Estimated by a model fitted to DFT

Ta2O5(110) [C2/c] on a GaSe(0001) [P6_3/mmc] substrate / ML-predicted r2SCAN+rVV10 / work of separation 0.34 J/m²
P4/mmm MnPd(101) on Im-3m Cr(110) / ML-predicted r2SCAN+rVV10 / work of separation 3.5 J/m²
P4/mmm CoPt(100) on Pnma CoB(210) / ML-predicted r2SCAN+rVV10 / work of separation 4.19 J/m²
Co(10-10) [P6_3/mmc] on a MgBr2(0001) [P-3m1] substrate / ML-predicted r2SCAN+rVV10 (remark: this method failed a lab check: work of separation) / work of separation 0.23 J/m²